A fitted model's guesses for possibly hypothetical materials.

We ran ML-DFT-HSE06 on ZnZrO3 (R-3) and found that its clamped-ion dielectric permittivity ε(∞) is 4.2.

When Mo$_{4}$Pu$_{4}$BaO$_{14}$ (Amm2) is calculated with ML-r2SCAN+U and HSE06, the clamped-ion dielectric permittivity ε(∞) is 6.7.

When MoSnCrO$_{6}$ (Fm$\bar{3}$m) is calculated with ML-DFT-HSE06, the clamped-ion dielectric permittivity ε(∞) is 5.7.

We ran ML-DFT-HSE06 on RhIrSnTi$_{2}$O (P$\bar{1}$) and found that its clamped-ion dielectric permittivity ε(∞) is 17.

When BaSn$_{4}$Pa$_{6}$O$_{24}$ (R$\bar{3}$) is calculated with ML-DFT-HSE06, the clamped-ion dielectric permittivity ε(∞) is 4.3.

We ran ML-r2SCAN and r2SCAN+rVV10 on Tc$_{2}$Cs$_{2}$O$_{2}$Te$_{3}$ (C2/m) and found that its clamped-ion dielectric permittivity ε(∞) is 8.

When Lu$_{2}$CsSiTe$_{2}$S$_{3}$ (Aem2) is calculated with ML-DFT-r2SCAN, the electronic part of the relative permittivity at the r²SCAN level is 5.3.

When Bi$_{2}$IrRhZr$_{2}$ (Pm) is calculated with ML-DFT-HSE06, the clamped-ion dielectric permittivity ε(∞) is 16.